# Neural-network predictions for materials that may not exist

ML-r²SCAN with HSE06 band edges run on hafnium silicate (I41/amd, tetragonal), fluorine atom occupying an oxygen lattice site (F_O), in the growth that favours it most (remark: further charges may be stable) finished: formation energy (E_F = E_g/2) = 0.4 eV
an ML model of the study of a defect (r²SCAN+rVV10, against HSE06's band edges) run on SnGa4Sb2Te (I-42m, tetragonal), hydrogen at an interstitial site (H_i) (remark: further charges may be stable) finished: defect formation energy for a midgap Fermi level, minimized over the allowed atomic chemical potentials = 1.8 eV
ML-r²SCAN+rVV10 with HSE06 band edges run on HgZnSe2 (Pna21), Ni on Hg's site, in the growth that favours it most (remark: further charges may be stable) finished: formation energy (E_F = E_g/2) = 0.6 eV
an ML model of the study of a defect (r²SCAN, against HSE06's band edges) run on B5As4P (R3m, rhombohedral), bismuth at an interstitial site (Bi_i) (remark: further charges may be stable) finished: defect formation energy for a midgap Fermi level, minimized over the allowed atomic chemical potentials = 7.9 eV
ML-r²SCAN with HSE06 band edges run on Ag2Na4AsP (Amm2, orthorhombic), arsenic vacancy (V_As), in the growth that favours it most (remark: further charges may be stable) finished: formation energy (E_F = E_g/2) = 1.2 eV
ML-r²SCAN with HSE06 band edges run on La3ZnAlS7 (P63), Nd on Zn's site, in the growth that favours it most (remark: further charges may be stable) finished: formation energy (E_F = E_g/2) = 1.4 eV
ML-r²SCAN with HSE06 band edges run on WAlO4 (C2/m, monoclinic), oxygen vacancy (V_O), in the growth that favours it most (remark: further charges may be stable) finished: formation energy (E_F = E_g/2) = 1.5 eV
ML-r²SCAN with HSE06 band edges run on bismuth antimonate (C2/c, monoclinic), tellurium at an interstitial site (Te_i), in the growth that favours it most (remark: further charges may be stable) finished: formation energy (E_F = E_g/2) = 3.5 eV
an ML model of the study of a defect (r²SCAN, against HSE06's band edges) run on magnesium hafnate (Cmcm, orthorhombic), aluminum atom occupying a hafnium lattice site (Al_Hf) (remark: further charges may be stable) finished: defect formation energy for a midgap Fermi level, minimized over the allowed atomic chemical potentials = 0.9 eV
ML-r²SCAN with HSE06 band edges run on strontium nitride fluoride (Fd-3m, cubic), hydrogen at an interstitial site (H_i), in the growth that favours it most (remark: further charges may be stable) finished: formation energy (E_F = E_g/2) = 0.1 eV
ML-r²SCAN+rVV10 with HSE06 band edges run on WSeO (P-6m2), O on Se's site, in the growth that favours it most (remark: further charges may be stable) finished: formation energy (E_F = E_g/2) = 0.2 eV
ML-r²SCAN with HSE06 band edges run on Ca4N2S (Pnma), C on N's site, in the growth that favours it most (remark: further charges may be stable) finished: formation energy (E_F = E_g/2) = 2.2 eV